Source of all values: a machine-learned model estimating the named method's output, not calculations or measurements. Some random noise has been added.

When Br on O's site next to Si on O's site in wurtzite ZnO (P63mc) is treated with estimated HSE06 hybrid DFT, the binding energy (positive if they attract) (between neutral defects) is about 1.43 eV.
Based on estimated HSE06 hybrid DFT, the pairing energy (isolated neutral defects minus neutral pair, positive if bound) for the Mo_W substitutional defect in the first coordination shell of one Nb atom adsorbed on the sheet in monolayer WSe2 is estimated at about 1.42 eV.
System: the Zr adatom with one N atom in place of a host S atom as its nearest neighbour in monolayer WS2; functional: estimated HSE06 hybrid DFT; neutral binding energy (referenced to the two isolated neutral defects, positive if pairing is favoured): 3.4 eV.
In the case of Au_W–Sc_i in 2H-tungsten disulfide, the binding energy (positive if they attract) (between neutral defects) from estimated HSE06 hybrid DFT is 3.8 eV.
With estimated HSE06 hybrid DFT, the neutral-pair binding energy for the nearest-neighbour pair of the Ge_W substitutional defect and one Al atom adsorbed on the sheet in monolayer WSe2 is about 3.14 eV.
Based on estimated HSE06 hybrid DFT, the pairing energy for neutral defects (isolated defects minus complex) for the Ti–W complex (Ti_i–W_i) in monoclinic zirconia (P21/c) is estimated at 0.2 eV.
If you need the E_b (neutral defects, energy released on pairing) for Mg on Ge's site next to Zr on Ge's site in rutile GeO2 (P42/mnm), estimated HSE06 hybrid DFT gives about 0.6 eV.
Using estimated HSE06 hybrid DFT, we find that the association energy for neutral pair from neutral constituents (positive means attraction) for Br on As's site next to C on As's site in zinc-blende GaAs (F-43m) is 1.49 eV.
Estimated HSE06 hybrid DFT | the complex formed by an interstitial Cu atom and an O-on-As substitution in gallium monoarsenide | E_bind for neutral pair from neutral constituents (positive = bound) | 0.3 eV
The entry for O on N's site next to interstitial vanadium in wurtzite AlN (P63mc) records the estimated HSE06 hybrid DFT complex binding energy (neutral defects, positive if bound) as 0.86 eV.
For reference, the estimated HSE06 hybrid DFT binding energy (positive if they attract) (between neutral defects) for Pt_Mo–Ti_Mo in 2H-molybdenum disulphide is 0.8 eV.
The estimated HSE06 hybrid DFT binding energy E_b for neutral pair from neutral constituents (> 0 is attractive) for Ta on Hf's site next to interstitial Zr in HfO2 (Pca21) is 0.49 eV.
Estimated HSE06 hybrid DFT predicts the binding energy (positive if they attract) (between neutral defects) for a strontium–boron defect pair (Sr_{Al}–B_{La}) in rhombohedral LAO to be 2.0 eV.
Evaluating the binding energy (positive if they attract) (between neutral defects) for the cobalt-niobium pair (Co_Ga–Nb_Zn) in monoclinic indium gallium zinc oxide (InGaZnO4) (P2/m, ordered alloy phase) with estimated HSE06 hybrid DFT gives 1.1 eV.
Applied to a carbon-on-oxygen substitution adjacent to a cadmium-on-hafnium substitution in Hf1 O2 (Pca21), estimated HSE06 hybrid DFT gives the binding energy of the complex (neutral defects, > 0 is attractive) as 2.2 eV.
Estimated complex binding energy (neutral pair from neutral constituents, energy cost of separating the pair) for a Mg–Te defect pair (MgGa–TeAs) in CuAu-I ordered In0.5Ga0.5As (P-4m2, tetragonal, an ordered alloy) (estimated HSE06 hybrid DFT): 1.6 eV.
Result for the nearest-neighbour pair of the O adatom and H substituting for Se in monolayer MoSe2, estimated HSE06 hybrid DFT level, pair binding strength (energy by which the neutral pair lies below its separate neutral constituents): about 3.03 eV.
